KPbCeCl6 in P-31c, #163 was studied in ML-r²SCAN+U, where its electron mass m* in the basal (ab) plane equals 41 m_0.

Within ML-r2SCAN, B2Pd2O7 in Fd-3m is found to have a hole-polaron binding energy Eb of 70 meV.

Within ML-r2SCAN, Ca2ZrTaO6 in C2/m is found to have a fraction of incident sunlight absorbed by an opaque specimen of 67.5 %.

Within ML-r²SCAN shifted to the HSE06 gap, Ca2Ac2Ge4O13 in P-1, #2 is found to have a direct absorption coefficient at 589 nm of 0.0 per μm.

Within ML-r2SCAN, H2Al2O(BO3)2 in P2_1/c, #14 is found to have a mh* (DOS) of 8.3 m_0.

Within ML-r2SCAN, Ba5CoIn2 in Pbam, #55 is found to have a largest sphere-integrated spin magnetisation of 1.60 μ_B.

BaGa2O4 in P21 was studied in ML-r2SCAN, where its longitudinal piezoelectric g constant maximised over direction equals 109 mV m/N.

Rb3Hf2UP6 in C2/m, #12 was studied in ML-r²SCAN+rVV10, where its crystal binding energy relative to isolated atoms equals 4.58 eV per atom.

YCu3Ag2 in P6/mmm, #191 was studied in ML-r2SCAN, where its volume-normalized absorption cross section of a small nanosphere in water (400–700 nm) equals 29.1 μm²/μm³.

Within ML-r2SCAN, K3La(CO3)3 in Ama2 is found to have a m*_DOS (electrons) of 10.1 m_0.

RbGaFeF6 in P-31c, #163 was studied in ML-r²SCAN+U, where its formation energy per atom including spin-orbit coupling equals -2.86 eV per atom.

Au5Zn2Ga2 in P-62m, #189 was studied in ML-r2SCAN, where its vl equals 3.25 km s⁻¹.

Ga8Si in I4/mmm, #139 was studied in ML-r2SCAN, where its net magnetic moment μ equals 0.001 Bohr magnetons per atom.

Within ML-r2SCAN, PdCu2 in Fd-3m is found to have a density of states at the Fermi level with spin-orbit coupling of 0.344 per eV per atom.

Within ML-r²SCAN+rVV10, CaCrCuTe2Se in Cmcm, #63 is found to have a universal elastic anisotropy index of 0.41.

PrMnTeO6 in C2, #5 was studied in ML-r²SCAN+U (remark: 4f moments left out), where its molecular-field ordering temperature equals 14.7 K.